We used a machine-learned model to estimate what the named method would give for every value below; these are not calculations or measurements. Some random noise has been added.

Estimated hybrid DFT (HSE06) puts the pair binding energy (energy cost of separating the pair) for neutral defects for a Zr dopant on a Mo site next to a Fe interstitial in 2H-MoS₂ (P6₃/mmc) at 1.19 eV.
When the Ca(111)/Sc₂O₃(110) (bixbyite type) junction incorporating 2.2e14 atoms/cm² of C (remark: this method failed a lab check: a work of adhesion's change between two substrates) is treated with estimated r2SCAN+rVV10, the interfacial work of separation is 1.0 J/m^2.
Estimated DFT (r2SCAN) puts the segregation energy (best interface site versus semiconductor bulk, negative values favour pile-up) for an interstitial Co atom at the interface of Ge(100) with an overlayer of Tm₀.₉Zn₀.₁O₁.₄₅ (remark: an idealized interface; a learned potential made the glass) at about -3.0 eV.
With the estimated hybrid DFT (HSE06) functional, the binding energy of the complex (neutral defects, positive means attraction) for Ti at a substitutional site paired with Mn at a substitutional site in Si-I works out to 1.91 eV.
Our estimated hybrid DFT (HSE06) estimate of the pairing energy for neutral defects (energy released on pairing) for the complex formed by an O atom occupying a Ge lattice site and interstitial Cr (O_Ge–Cr_i) in zinc-blende Si0.5Ge0.5 (ordered alloy) is about 1.93 eV.
Applied to a nearest-neighbor Ba_{Si}–Taᵢ pair in zinc blende SiGe (F-43m, long-range-ordered alloy), estimated hybrid DFT (HSE06) gives the association energy (neutral defects, positive = bound) as 2.33 eV.
